Surrogate-model predictions

ML-estimated r2SCAN+rVV10 run on LaZn(110) covered by SrAg5(10-10) finished: separation work = 1.85 J/m²
ML-estimated r2SCAN+rVV10 run on TiB(001) covered by Ni3P(110) finished: separation work = 4.4 J/m²
ML-estimated r2SCAN+rVV10 run on K2S(111) covered by BeO(0001)A finished: separation work = 0.91 J/m²
ML-estimated r2SCAN+rVV10 run on MgGeAs2(100) covered by Ir4Si5(001) (remark: this method failed a lab check: work of separation) finished: separation work = 2.14 J/m²
ML-estimated r2SCAN+rVV10 run on Pm-3m SrHg(100) on P-3m1 Sm2O2Se(01-11) (remark: this method failed a lab check: work of separation) finished: separation work = 1.49 J/m²
ML-estimated r2SCAN+rVV10 run on Ta3Al2C(100) covered by TiB2(10-12) finished: separation work = 4.31 J/m²
ML-estimated r2SCAN+rVV10 run on P213 PtAl(110) on I4/mcm Mo5Si3(110) finished: separation work = 4.03 J/m²
ML-estimated r2SCAN+rVV10 run on NiSi3P4(100) covered by KI(100) finished: separation work = 0.27 J/m²